These calculated values have been blurred a little, so none is exact

{"formula": "zincite (ZnO)", "case": "Cl on O's site next to S on O's site", "xc": "approximate HSE06", "charge-neutral pair binding energy [eV]": -0.4}
{"formula": "SiGe, ordered as zinc blende (the real alloy is random)", "case": "P on Ge's site next to P on Si's site", "xc": "approximate HSE06", "remark": "P_Ge–P_Si can rearrange into a lower defect; P_Si(+1) can rearrange into a lower defect", "charge-neutral pair binding energy [eV]": 0.42}